Calculated results with some random noise added

approximate HSE06 predicts that a Ge_Ga substitution paired with oxygen in place of one nitrogen atom in alpha-GaN has a pair binding energy for a Fermi level at the conduction band's bottom of 0.3 eV.